Machine-learning estimates.

monoclinic Cl2S14W5 in #8 by ML-r2SCAN+rVV10 -> estimated band gap 1.82 eV
monoclinic O7Sc2Zr2 in #12 by ML-r²SCAN -> estimated band gap 4.85 eV